formula & functional & result \\
\hline
YF$_3$(001) (β-YF3 type)–Ba(110) interface & ML-r2SCAN+rVV10 with HSE06 band edges & barrier height Φ$_{Bn}$ 2.21 eV \\
I4/mmm Sr3Ti2O7(001) on R-3m RbLuSe2(10-14) & ML-r2SCAN+rVV10 with HSE06 band edges & valence-band offset (Sr$_3$Ti$_2$O$_7$ minus RbLuSe$_2$) -1.93 eV \\